Machine-learning estimates, not calculations

estimated r²SCAN+rVV10 predicts that F-43m BP(111)B on P-3m1 MgBr2(0001) has a work of separation W<sub>sep</sub> of 0.22 J/m^2.
estimated r²SCAN+rVV10 predicts that a film of hexagonal NbN(10-12) on ZrB<sub>2</sub>(10-11) has a work of separation W<sub>sep</sub> of 3.82 J/m^2.
estimated r²SCAN+rVV10 predicts that a film of TiRu(110) on Ca<sub>2</sub>PI(0001) (remark: this method failed a lab check: work of separation) has a work of separation W<sub>sep</sub> of 0.65 J/m^2.
estimated r²SCAN+rVV10 gives a film of Ru(0001) on BaMoO<sub>4</sub>(101) (remark: this method failed a lab check: work of separation) a work of separation W<sub>sep</sub> of 0.8 J/m^2.
estimated r²SCAN+rVV10 predicts that a film of ScGe<sub>2</sub>(021) on NaRhO<sub>2</sub>(10-14) (remark: this method failed a lab check: work of separation) has a work of separation W<sub>sep</sub> of 1.7 J/m^2.
estimated r²SCAN+rVV10 gives a film of ScPt<sub>3</sub>(111) on SiGe(110) (remark: this method failed a lab check: work of separation) a work of separation W<sub>sep</sub> of 3.23 J/m^2.
estimated r²SCAN+rVV10 gives a film of RbAgO(110) on BaWO<sub>4</sub>(101) a work of separation W<sub>sep</sub> of 0.74 J/m^2.
estimated r²SCAN+rVV10 gives C2 Ni5Ge3(110) on Pnma NiGe(101) a work of separation W<sub>sep</sub> of 2.81 J/m^2.
estimated r²SCAN+rVV10 predicts that Pm-3m HoHg(111) on P63mc AlN(10-10) (remark: this method failed a lab check: work of separation) has a work of separation W<sub>sep</sub> of 2.38 J/m^2.
estimated r²SCAN+rVV10 predicts that Fddd TiGe2(010) on C2/c Cu6Sn5(110) has a work of separation W<sub>sep</sub> of 1.83 J/m^2.
estimated r²SCAN+rVV10 gives a film of ZrTe(10-10) on CaAg(111) a work of separation W<sub>sep</sub> of 1.12 J/m^2.
estimated r²SCAN+rVV10 gives a film of YZn(110) on ScNi<sub>2</sub>(100) a work of separation W<sub>sep</sub> of 3.04 J/m^2.
estimated r²SCAN+rVV10 gives a film of Cu(111) on BiOI(001) (remark: this method failed a lab check: work of separation) a work of separation W<sub>sep</sub> of 0.45 J/m^2.
estimated r²SCAN+rVV10 gives a film of FeRh(100) on cubic HfO<sub>2</sub>(111) (remark: this method failed a lab check: work of separation) a work of separation W<sub>sep</sub> of 1.83 J/m^2.
estimated r²SCAN+rVV10 gives a film of CrB(010) on ZnSb(010) (remark: this method failed a lab check: work of separation) a work of separation W<sub>sep</sub> of 2.54 J/m^2.
estimated r²SCAN+rVV10 gives the Ba(110)/Al-terminated Ti<sub>2</sub>AlC(0001) (211 MAX structure) interface (remark: this method has passed no lab check, and failed one on pairs that react) a work of separation W<sub>sep</sub> of 1.49 J/m^2.
estimated r²SCAN+rVV10 gives a film of Er(0001) on Sr<sub>2</sub>Si(010) (remark: this method failed a lab check: work of separation) a work of separation W<sub>sep</sub> of 1.65 J/m^2.
estimated r²SCAN+rVV10 predicts that Fd-3m Ge(110) on Fm-3m K2Te(111) has a work of separation W<sub>sep</sub> of 0.33 J/m^2.
estimated r²SCAN+rVV10 predicts that P-4m2 AlInP2(112) [zincblende (110)] on P41212 MgAs4(101) has a work of separation W<sub>sep</sub> of 1.05 J/m^2.
estimated r²SCAN+rVV10 predicts that a film of Sc<sub>2</sub>C(0001) on Lu(10-11) has a work of separation W<sub>sep</sub> of 2.35 J/m^2.
estimated r²SCAN+rVV10 gives a film of Ta(110) on BiF<sub>3</sub>(101) (remark: this method failed a lab check: work of separation) a work of separation W<sub>sep</sub> of 2.41 J/m^2.
estimated r²SCAN+rVV10 predicts that a film of Mo<sub>3</sub>Si(110) on Cu<sub>2</sub>GeTe<sub>3</sub>(010) has a work of separation W<sub>sep</sub> of 2.74 J/m^2.
estimated r²SCAN+rVV10 predicts that a film of Ir<sub>2</sub>Si(010) on Nb<sub>3</sub>Pt(110) has a work of separation W<sub>sep</sub> of 5.06 J/m^2.
estimated r²SCAN+rVV10 predicts that a film of Al(100) on SnF<sub>3</sub>(100) (remark: this method failed a lab check: work of separation) has a work of separation W<sub>sep</sub> of 0.55 J/m^2.
estimated r²SCAN+rVV10 gives Ce(001) on WSi2(101) (molybdenum disilicide structure) (remark: this method has passed no lab check, and failed one on pairs that react) a work of separation W<sub>sep</sub> of 3.32 J/m^2.
estimated r²SCAN+rVV10 predicts that a film of Au(111) on Ga(001) has a work of separation W<sub>sep</sub> of 1.74 J/m^2.
estimated r²SCAN+rVV10 gives a film of SrSn<sub>2</sub>As<sub>2</sub>(0001) on Se(10-10) (remark: this method failed a lab check: work of separation) a work of separation W<sub>sep</sub> of 0.33 J/m^2.
estimated r²SCAN+rVV10 predicts that a film of CoSi(100) on BaCeO<sub>3</sub>(010) (remark: this method failed a lab check: work of separation) has a work of separation W<sub>sep</sub> of 1.82 J/m^2.
estimated r²SCAN+rVV10 gives a film of Cu(111) on Ba<sub>2</sub>SnO<sub>4</sub>(001) (remark: this method failed a lab check: work of separation) a work of separation W<sub>sep</sub> of 0.67 J/m^2.
estimated r²SCAN+rVV10 predicts that a film of NiS(02-21) on InGaAs<sub>2</sub>(112) [zincblende (110)] (remark: this method failed a lab check: work of separation) has a work of separation W<sub>sep</sub> of 0.89 J/m^2.
estimated r²SCAN+rVV10 predicts that C2/m Ga4GeO8(001) on F-43m CdS(100) has a work of separation W<sub>sep</sub> of 0.64 J/m^2.
estimated r²SCAN+rVV10 predicts that a film of tetragonal YSi<sub>2</sub>(103) on AgInS<sub>2</sub>(101) (remark: this method failed a lab check: work of separation) has a work of separation W<sub>sep</sub> of 0.92 J/m^2.